tetragonal Ni$_2$LaSi$_2$ (space group I4/mmm)
functional: ML-r2SCAN
phonon-limited resistivity at 300 K: 26 μΩ cm

tetragonal Ni$_3$Np$_4$Se (space group I-42m)
functional: ML-r2SCAN
phonon-limited resistivity at 300 K: 150 μΩ cm

Fe5Rh (space group Cmmm)
functional: ML-PBEsol
phonon-limited resistivity at 300 K: 7 μΩ cm

rhombohedral HgPd$_8$K$_3$ (space group R-3m)
functional: ML-PBEsol
phonon-limited resistivity at 300 K: 38 μΩ cm